| crystal | space group | theory | remark | result |
|---|---|---|---|---|
| Al2GeTe3S2 | R3 | ML-r2SCAN+rVV10 | - | heat of formation -0.56 eV per atom |
| ZnC<sub>4</sub>H<sub>2</sub>O<sub>4</sub>(H<sub>2</sub>O)<sub>2</sub> homobilayer | - | ML-r2SCAN+rVV10 | this method failed a lab check | work of separation 0.621 J/m² |